These calculated values have been blurred a little, so none is exact

According to approximate HSE06, substitutional N on the O sublattice paired with N replacing an O atom in low quartz (SiO2) (remark: the host may rearrange around N_O–N_O(+2)) has a defect-pair binding energy for N_O(+1) + N_O(+1) → N_O–N_O(+2) of 1.73 eV.
According to approximate HSE06, Au in interstitial configuration in charge state +1 in Si2N2O in Cmc21 (orthorhombic) has a long-range migration barrier (along [0 0 1]) of 0.52 eV.
According to approximate HSE06, interstitial H beside substitutional C on the N sublattice in wurtzite AlN in P63mc has a binding energy of the neutral pair of 4.6 eV.
According to approximate HSE06, an extra, interstitial hydrogen atom beside titanium in place of one gallium atom in β-Ga2O3 (remark: at or just beyond a band edge in HSE06) has a +1/-1 thermodynamic level below the CBM of 0.22 eV.
According to approximate HSE06, substitutional N on the O site immediately neighbouring substitutional N on the O site in m-HfO2 has a binding energy for N_O(-1) + N_O(-1) → N_O–N_O(-2) of -0.06 eV.
According to approximate HSE06, the Se_Si substitutional defect as a nearest neighbour of Zn at a site normally held by Si in silicon (remark: at or just beyond a band edge in HSE06) has a E(0/-1) − E_VBM of 1.21 eV.
According to approximate r2SCAN, migration of interstitial As in BN in F-43m (zinc-blende, charge -1) has a migration enthalpy (in all three dimensions) of 6.81 eV.
According to approximate HSE06, Bi occupying one Ge site paired with In occupying one Ge site at nearest-neighbour distance in germanium has a pair binding energy at total charge 0 of 0.54 eV.
At the approximate r2SCAN level, diffusing Si interstitials in the +2 charge state in GaN in P63mc (wurtzite) (remark: In r2SCAN a form with the displaced host atom further from the guest, or the host further rearranged, lies up to 0.3 eV below the lowest compact form) shows a kinetic barrier to long-range diffusion (within the (0 0 1) plane) of 1.52 eV.
According to approximate HSE06, the first-neighbour pair formed by Sr at a site normally held by Zr and C substituting for O in monoclinic ZrO2 in P21/c (remark: C_O–Sr_Zr(+4) is lower with its parts further apart; the host may rearrange around C_O–Sr_Zr(+4); C_O–Sr_Zr(+4) may not be converged) has a position of the +4/+2 level above the VBM of 2.6 eV.
According to approximate HSE06, a nearest-neighbor pair of substitutional La on the Hf sublattice and La replacing a Hf atom in HfSiO4 in I41/amd has a binding energy (positive if they attract) (La_Hf(0) + La_Hf(0) → La_Hf–La_Hf(0)) of 0.2 eV.
According to approximate HSE06, magnesium substituting for aluminum in alpha-Al2O3 in R-3c has a E(0/-1) − E_VBM of 0.76 eV.
At the approximate HSE06 level, the Ga_Mg-Na_Mg complex in rock-salt MgO shows a binding energy with the Fermi level at the conduction band's bottom of -0.21 eV.
At the approximate HSE06 level, the first-neighbour pair formed by a single N atom replacing O and Sc substituting for Hf in Hf0.5Zr0.5O2 in hafnia's polar orthorhombic form, with Hf and Zr in alternate (001) planes shows a binding energy of the pair in charge state -2 of -0.12 eV.
At the approximate HSE06 level, a nearest-neighbor pair of a H atom at an interstitial site and O at a P site in zinc-blende GaP shows a binding energy (positive if they attract) (between neutral defects) of 2.57 eV.
According to approximate HSE06, substitutional O on the C site paired with O substituting for C at nearest-neighbour distance in 4H-SiC has a binding energy of the pair in charge state 0 of 1.27 eV.
According to approximate HSE06, a vacancy on the O site in wurtzite BeO (remark: some electrons of v_O(-4) may be the host's own; v_O(-4) has rearranged away from the named sites; v_O(-4) may not be converged; the host may rearrange around v_O(-4)) has a ε(-2/-4) above the valence band maximum of 9.13 eV.
According to approximate HSE06, substitutional Cl on the O site next to In on the Zn sublattice in wurtzite ZnO has a binding energy (positive if they attract) (between neutral defects) of -1.02 eV.
At the approximate r2SCAN level, interstitial Co diffusion in InP in F-43m (zinc-blende, charge +1, unpaired electrons: 2) (remark: The search reached its limit of time before it had tried every likely hop, so a lower path is likelier than usual) shows a migration enthalpy (in all three dimensions) of 0.67 eV.
At the approximate HSE06 level, As on C's site next to Sn on C's site in diamond (remark: As_C–Sn_C(0) may not be converged) shows a binding energy of the complex formed via As_C(0) + Sn_C(0) → As_C–Sn_C(0) of -2.68 eV.
According to approximate HSE06, a nearest-neighbor pair of Hf substituting for In and C at an O site in bixbyite In2O3 has a neutral-state association energy of -0.36 eV.
According to approximate r2SCAN, C(i) in TiSi2 (C54) has a migration barrier (along [1 0 0]) of 0.56 eV.
According to approximate HSE06, Cl(i), q = +1 in LiTaO3 in R3c (rhombohedral) has a migration barrier (in all three dimensions) of 0.72 eV.
According to approximate HSE06, F in place of one O atom paired with substitutional N on the O sublattice in ZrSiO4 in I41/amd has a binding energy (positive if they attract) (F_O(+1) + N_O(-1) → F_O–N_O(0)) of 0.61 eV.